Values estimated by a neural network for possibly hypothetical materials

Formula & Theory & Remark & Result \\
\hline
As0.28Se0.72 glass & ML-r²SCAN+D3 & a learned potential made the glass & predicted E_gap (excl. tail states) 1.62 eV \\
amorphous As82Te17Se1 & ML-r²SCAN+D3 & a learned potential made the glass & predicted E_gap (excl. tail states) 1.17 eV \\
Si0.46La0.36Mg0.18O1.64 glass & ML-HSE06 & a learned potential made the glass & predicted energy gap including band tails 5.67 eV \\
Al0.66Sr0.27Si0.07O1.4 glass & ML-r2SCAN & a learned potential made the glass & predicted energy gap including band tails 4.00 eV \\
Sb0.23Te0.35S0.42 glass & ML-r²SCAN+D3 & a learned potential made the glass & predicted E_gap (excl. tail states) 1.06 eV \\
amorphous Si67Sc21Th8Al4 oxide & ML-HSE06 & a learned potential made the glass & predicted energy gap including band tails 5.71 eV \\
amorphous Sb13Ga10Te59Se18 & ML-r²SCAN+D3 & a learned potential made the glass & predicted E_gap (excl. tail states) 0.97 eV \\
Si0.3As0.22Se0.48 glass & ML-HSE06 & a learned potential made the glass & predicted E_gap (excl. tail states) 2.53 eV \\